These calculated values have been blurred a little, so none is exact

At the approximate HSE06 level, a complex of the V_O defect and B occupying one Mg site at nearest-neighbour separation in rock-salt MgO (remark: B_Mg–v_O can rearrange into a lower defect) shows a +2/+1 level relative to the VBM of 3.99 eV.
According to approximate HSE06, B migration by the vacancy mechanism in Sc2O3 in Ia-3 (bixbyite, on Sc's site, paired with a vacancy of Sc, charge -3) has a diffusion barrier (in all three dimensions) of 2.94 eV.
At the approximate HSE06 level, interstitial hydrogen beside nitrogen substituting for oxygen in HfO2 in Pca21 shows a ε(+4/+2) above the valence band maximum of 1.8 eV.
At the approximate HSE06 level, a complex of the H interstitial and substitutional O on the N site at nearest-neighbour separation in β-Si3N4 (remark: the host may rearrange around O_N–H_i(0)) shows a E_C − ε(0/-2) of 0.36 eV.
According to approximate HSE06, the Au_Si-Sb_Si pair in Si-I has an energy lowering upon pairing, Au_Si(0) + Sb_Si(+1) → Au_Si–Sb_Si(+1) of 0.52 eV.
At the approximate r2SCAN level, N(i) in charge state -3 in ZrO2 (tetragonal) (remark: With this defect the whole of the smaller supercell can distort from the tetragonal structure, and fall in r2SCAN by 1.6 eV; The lowest form's or the saddle's largest moves, in the smaller cell and then in HSE06, add up to over 0.8 Å, so HSE06's value is less sure) shows a migration barrier (in all three dimensions) of 1.99 eV.
At the approximate HSE06 level, the O vacancy beside the La vacancy in rhombohedral perovskite LaAlO3 shows a transition level above valence band (-2/-3) of 4.46 eV.
According to approximate HSE06, a nearest-neighbor pair of phosphorus on the silicon site and a boron atom occupying a carbon site in 4H-SiC has a defect-pair binding energy for B_C(0) + P_Si(+1) → B_C–P_Si(+1) of 0.74 eV.
At the approximate HSE06 level, Ca on Al's site next to a vacancy of Al in wurtzite AlN (remark: the host may rearrange around Ca_Al–v_Al(-1); Ca_Al–v_Al can rearrange into a lower defect) shows a depth of the -1/-2 level below the CBM of 3.08 eV.
According to approximate HSE06, substitutional chlorine on the oxygen sublattice next to a H_i interstitial in sapphire (Al2O3) (remark: the host may rearrange around Cl_O(-1)) has a Fermi-level-dependent binding energy at the conduction band's bottom of 0.1 eV.
At the approximate HSE06 level, a nearest-neighbor pair of interstitial oxygen and zirconium in place of one silicon atom in α-quartz SiO2 shows a complex binding energy, Zr_Si(0) + O_i(0) → Zr_Si–O_i(0) of 0.41 eV.
At the approximate HSE06 level, C at an O site paired with W substituting for Hf in Hf0.5Zr0.5O2 in hafnia's polar orthorhombic form, with Hf and Zr in alternate (001) planes shows a binding energy of the complex formed via C_O(-2) + W_Hf(+2) → C_O–W_Hf(0) of 3.21 eV.
According to approximate HSE06, substitutional zinc on the indium sublattice paired with zirconium at an indium site in bixbyite In2O3 has a binding energy (attraction positive) for Zn_In(0) + Zr_In(+1) → Zn_In–Zr_In(+1) of 0.16 eV.
At the approximate HSE06 level, a nearest-neighbor pair of a H atom at an interstitial site and a missing Zr atom in zircon, ZrSiO4 (remark: v_Zr(-4) may not be converged) shows an energy gain upon v_Zr(-4) + H_i(+1) → v_Zr–H_i(-3) of 2.95 eV.
According to approximate HSE06, C substituting for Ga paired with Li at a Ga site in wurtzite GaN (remark: the host may rearrange around C_Ga–Li_Ga(+2)) has an energy of the +2/+1 transition below the conduction band bottom of 3.16 eV.
At the approximate r2SCAN level, S_Se with a neighbouring V_Se in the 0 charge state in WSe2 in P63/mmc (bulk 2H) shows a kinetic barrier to long-range diffusion (within the (0 0 1) plane) of 3.21 eV.
According to approximate HSE06, the nearest-neighbour configuration of Mg at a site normally held by Ti and an empty O lattice site in anatase (TiO2) has a fixed-charge binding energy (q = 0) of 0.43 eV.
At the approximate HSE06 level, interstitial hydrogen beside a missing germanium atom in diamond-cubic Ge (remark: at or just beyond a band edge in HSE06) shows a +1/0 thermodynamic level (from VBM) of 0.33 eV.
According to approximate HSE06, interstitial hydrogen beside copper substituting for gallium in zinc-blende GaAs has a defect-pair binding energy for Cu_Ga(-2) + H_i(+1) → Cu_Ga–H_i(-1) of 1.64 eV.
According to approximate HSE06, O on the N site paired with Si in place of one B atom in cubic BN has a binding energy (positive if they attract) (O_N(-1) + Si_B(+1) → O_N–Si_B(0)) of 1.78 eV.
At the approximate HSE06 level, a single F interstitial in the first coordination shell of P at a site normally held by Si in zinc-blende SiGe (an ordered alloy) (remark: P_Si–F_i(+2) can rearrange into a lower defect) shows a transition level below conduction band (+2/0) of 0.97 eV.
At the approximate HSE06 level, Be on Ga's site in β-Ga2O3 in C2/m shows a position of the +1/0 level above the VBM of 0.52 eV.
According to approximate HSE06, an empty S lattice site paired with the Al-on-Zn substitution at nearest-neighbour distance in zinc-blende ZnS has a ε(+3/+1) above the valence band maximum of 0.77 eV.
According to approximate HSE06, the F_O-P_Si pair in hafnon, HfSiO4 has a binding energy (positive if they attract) (F_O(+1) + P_Si(+1) → F_O–P_Si(+2)) of -1.17 eV.
According to approximate r2SCAN, P(Si) diffusing via V(Si) in CoSi2 in Fm-3m (fluorite-type) has a hopping barrier for long-range diffusion (in all three dimensions) of 2.26 eV.
At the approximate r2SCAN level, Sn on interstitial sites carrying total charge +2 in ZnO in P63mc (wurtzite) shows a rate-limiting migration barrier (within the (0 0 1) plane) of 1.1 eV.
According to approximate r2SCAN, vacancy-assisted Zn on Mo sites (with V_Mo) in bcc Mo has a migration enthalpy (in all three dimensions) of 1.47 eV.
According to approximate HSE06, N occupying one O site and F occupying one O site on neighbouring sites in alpha-quartz GeO2 in P3121 (remark: F_O–N_O(0) has rearranged away from the named sites) has a binding energy with pair and constituents neutral of 3.82 eV.